Q: What does ML-DFT (r2SCAN) give for tetragonal Ca₆TaNi₂P₉Rh (space group I-4m2)?
A: The second-order elastic constant C11 is 142 GPa.

Q: What does ML-DFT (r2SCAN) give for monoclinic RhNbTi (space group C2/m)?
A: The reflectance at 550 nm is 60.2 %.

Task: estimate the ML-DFT (r2SCAN) result for Na3KS2 (space group Ibam).
Answer: band gap pressure coefficient 121 meV/GPa

Q: What does ML-DFT (r2SCAN) give for monoclinic Al₁₉Ni₅Y₃ (space group Pm)?
A: The interband contribution to ε2 at 1.25 eV is 36.8.

Task: estimate the ML-DFT (r2SCAN) result for hexagonal Al₃Sc₂Si (space group P6₃/mmc).
Answer: second-order elastic constant C44 70.3 GPa

Q: What does ML-DFT (r2SCAN) give for orthorhombic WRbO₂F₃ (space group Imma)?
A: The me* (DOS) is 8.3 m₀.

Task: estimate the ML-r²SCAN+rVV10 shifted to the HSE06 gap result for monoclinic Ge₁₄H₁₆O₈Zr (space group P2₁).
Answer: double refraction at long wavelengths 0.063

Q: What does ML-r²SCAN+U give for tetragonal Mo₃Fe₄O₁₄ (space group P4₂/mnm)?
A: The energy of the lowest non-ferromagnetic order relative to the ferromagnetic state is -122 meV per magnetic atom.

Task: estimate the ML-r²SCAN shifted to the HSE06 gap result for trigonal TaV₂FrO₈ (space group P-3).
Answer: refractive index at 589 nm for light polarized along c 2.00

Q: What does ML-DFT (r2SCAN) give for Mg9ScAg3Au3 (space group Pbca)?
A: The mean interband ε″ (800–2500 nm) is 56.1.

Task: estimate the ML-r²SCAN+U shifted to the HSE06 gap result for güggenite (MgCu₂O₃).
Answer: ideal solar cell efficiency for a 0.5 μm thick absorber with direct absorption only 1.0 %

Task: estimate the ML-r²SCAN+rVV10 and r²SCAN result for orthorhombic Cd₁₂Se₄S₇O (space group Fdd2).
Answer: electron Fröhlich coupling constant 0.49

Task: estimate the ML-DFT (r2SCAN) result for trigonal SrBa₃As₂O₉ (space group P-3m1).
Answer: electron polaron effective mass 0.52 m₀

Task: estimate the ML-r²SCAN+U shifted to the HSE06 gap result for monoclinic Ba₆SF₁₁ (space group Cm).
Answer: photon energy hν at the 1 per micron onset of direct absorption 3.74 eV

Task: estimate the ML-DFT (r2SCAN) result for monoclinic Fe₃Al₁₁La₈Ca₂ (space group C2/c).
Answer: density 4.70 g/cc

Task: estimate the ML-hybrid DFT (HSE06) result for ZnCdO3 (space group R-3).
Answer: predicted lowest direct bandgap 2.43 eV

Q: What does ML-hybrid DFT (HSE06) give for monoclinic ZnC₂O₅ (space group Pc)?
A: The density is 3.14 g/cc.

Task: estimate the ML-r²SCAN and r²SCAN+rVV10 result for monoclinic Ca₂Ba₃Rb₅P₅ (space group Cc).
Answer: sub-bandgap reflectance 0.175

Task: estimate the ML-DFT (r2SCAN) result for orthorhombic MgLa₆As₅ (space group Cmmm).
Answer: reflectance at 450 nm 34.9 %

Task: estimate the ML-DFT (r2SCAN) result for orthorhombic lithium aluminum disulfide(100) surface (space group Pna2₁).
Answer: offset of occupied surface levels above the VB edge 0.85 eV

Task: estimate the ML-r²SCAN+rVV10 shifted to the HSE06 gap result for Cd3TeI4 (space group I-4m2).
Answer: refractive index at 589 nm for light polarized along c 2.39

Q: What does ML-r²SCAN and r²SCAN+rVV10 give for tetragonal AlInTe₃ (space group I4cm)?
A: The electronic polarizability is 29.5 Å³ per formula unit.

Q: What does ML-DFT (r2SCAN) give for CuCaF5 (space group C2/m)?
A: The predicted lowest direct bandgap is 1.66 eV.

Task: estimate the ML-DFT (r2SCAN) result for monoclinic ReW₅Si₁₂ (space group P2/m).
Answer: smallest intraband plasma frequency 1.99 eV